Learned estimates of DFT results for real and hypothetical materials (not first-principles results).

crystal, theory, remark, formation energy per atom (E_form) [eV per atom]
amorphous La94Ta6 oxide, ML-r²SCAN+rVV10, a learned potential made the glass, -3.7
amorphous Ca93Ba7 oxynitride with 93% N, ML-r²SCAN+rVV10, a learned potential made the glass, -1.0
(La2O3)0.73(K2O)0.27 glass, ML-r²SCAN+rVV10, a learned potential made the glass, -3.3
(HfO2)0.807(Al2O3)0.105(TiO2)0.088 glass, ML-r²SCAN+rVV10, a learned potential made the glass, -3.6
amorphous Al40Sb25Zn23Ga12 oxide, ML-r²SCAN+rVV10, a learned potential made the glass, -2.3
amorphous Al66H20Si10Zn4 oxide, ML-r²SCAN+rVV10, a learned potential made the glass, -2.9
amorphous Zr48Nb40Ba12 oxide, ML-r²SCAN+rVV10, a learned potential made the glass, -3.3
amorphous Ge52W48 oxide, ML-r²SCAN+rVV10, a learned potential made the glass, -2.0